Approximate values from a learned model for real and hypothetical materials (not first-principles results):

crystal & functional & remark & result \\
\hline
amorphous Zr81Si9B10 alloy (at.%) & ML-DFT-r2SCAN & a learned potential made the glass & mass density (ρ) 6.22 g/cc \\
As (0001) (R-3m)/SrCN2 (01-12) (R-3m) junction & ML-r2SCAN+rVV10 & this method failed a lab check & work of separation per unit area 0.32 J/m² \\
HfNi2Ga/Si (001) interface & ML-r2SCAN with HSE06 band edges & this method failed a lab check & n-type Schottky barrier 0.40 eV \\
amorphous Al67Si24Sr9 oxide & ML-r2SCAN+rVV10 & a learned potential made the glass & Young's modulus (Y) 109 GPa \\